Q: What does ML-r²SCAN+rVV10 give for amorphous Ge24Sb22Te54 (remark: a learned potential made the glass)?
A: The formation energy is 0.04 eV per atom.